At the ML model of the study of a defect (r2SCAN, against HSE06's band edges) level, carbon at an interstitial site in Be1 O1 [P6_3mc] (remark: further charges may be stable) shows a defect formation energy E_f (E_F at midgap, most favorable chemical potentials) of 8.44 eV.
According to an ML model of the study of a defect (r2SCAN+rVV10, against HSE06's band edges, with one trapped carrier's self-interaction removed), Ca on Zn's site in HgZn3S4 [Pmn21] (remark: further charges may be stable) has a defect formation energy E_f (E_F at midgap, most favorable chemical potentials) of 0.90 eV.
At the ML-r2SCAN with HSE06 band edges level, a nitrogen-for-oxygen substitution in spodumene (LiAlSi2O6) (growth conditions most conducive to defect formation) (remark: further charges may be stable) shows a formation energy (E_F = E_g/2) of 1.38 eV.
At the ML model of the study of a defect (r2SCAN+rVV10, against HSE06's band edges) level, C on Se's site in P4Se5 [Pna21] (remark: further charges may be stable) shows a defect formation energy E_f (E_F at midgap, most favorable chemical potentials) of 2.73 eV.
According to ML-r2SCAN with HSE06 band edges, a promethium-for-sodium substitution in Na1 O1 Rb1 [P4/nmm] (growth conditions most conducive to defect formation) (remark: further charges may be stable) has a formation energy (E_F = E_g/2) of 1.22 eV.
According to ML-r2SCAN with HSE06 band edges, the oxygen vacancy in Ir2 Na3 O16 P3 Ta1 [P-42c] (growth conditions most conducive to defect formation) (remark: further charges may be stable) has a formation energy (E_F = E_g/2) of 1.45 eV.
At the ML-r2SCAN with HSE06 band edges level, a fluorine-for-oxygen substitution in B2 O6 Sr1 Ti1 [R-3] (growth conditions most conducive to defect formation) (remark: further charges may be stable) shows a formation energy (E_F = E_g/2) of -0.53 eV.
According to ML-r2SCAN with HSE06 band edges, a fluorine-for-sulfur substitution in Cu1 Na1 S3 Zr1 [Cmcm] (growth conditions most conducive to defect formation) (remark: further charges may be stable) has a formation energy (E_F = E_g/2) of 0.87 eV.
According to an ML model of the study of a defect (r2SCAN+rVV10, against HSE06's band edges), a selenium-for-arsenic substitution in As1 S2 [P2_1] (remark: further charges may be stable) has a defect formation energy E_f (E_F at midgap, most favorable chemical potentials) of 1.03 eV.
According to ML-r2SCAN with HSE06 band edges, a silver-on-selenium antisite defect in Ag1 O4 Rb1 Se1 [P6_3] (growth conditions most conducive to defect formation) (remark: further charges may be stable) has a formation energy (E_F = E_g/2) of 4.09 eV.
At the ML-r2SCAN with HSE06 band edges level, the cadmium vacancy in Cd2 Hf1 O4 [P4_122] (growth conditions most conducive to defect formation) (remark: further charges may be stable) shows a formation energy (E_F = E_g/2) of 2.79 eV.
According to ML-r2SCAN with HSE06 band edges, the phosphorus vacancy in N3 P1 Sr2 [C2/c] (growth conditions most conducive to defect formation) (remark: further charges may be stable) has a formation energy (E_F = E_g/2) of 4.23 eV.
At the ML-r2SCAN with HSE06 band edges level, a fluorine-for-oxygen substitution in Ca6 O8 Sn1 [Fm-3m] (growth conditions most conducive to defect formation) (remark: further charges may be stable) shows a formation energy (E_F = E_g/2) of 0.03 eV.
At the ML model of the study of a defect (r2SCAN, against HSE06's band edges) level, a carbon-for-oxygen substitution in La1 O9 V3 [P2_1/m] (remark: further charges may be stable) shows a defect formation energy E_f (E_F at midgap, most favorable chemical potentials) of 5.02 eV.
According to ML-r2SCAN+rVV10 with HSE06 band edges, Cr on Mg's site in AuMgAlSe3 [Cm] (in the growth that favours it most) (remark: further charges may be stable) has a formation energy (E_F = E_g/2) of 0.93 eV.
At the ML-r2SCAN with HSE06 band edges level, a neodymium-for-calcium substitution in Ca1 F3 K1 [Pnma] (growth conditions most conducive to defect formation) (remark: further charges may be stable) shows a formation energy (E_F = E_g/2) of -2.22 eV.